Values estimated by a neural network for real and hypothetical materials (not first-principles results):

According to ML-hybrid DFT (HSE06), orthorhombic CaIrZn₂ (Pnma) has a predicted band-gap energy of 0.00 eV. According to ML-DFT (r2SCAN), tetragonal Ti₄Co₉Al₃ (P4/mmm) has an electrical resistivity at 300 K of 21.2 μΩ-cm. According to ML-r2SCAN with HSE06 band edges, a tellurium antisite on the silicon site in tetragonal Ga₂SiTe (I4̄2d) (in the growth that favours it most) (remark: further charges may be stable) has a formation energy for EF in the middle of the band gap of 1.30 eV. At the ML-DFT (r2SCAN) level, monoclinic La₃BiSbTe (C2/m) shows an intraband plasma frequency of 3.20 eV.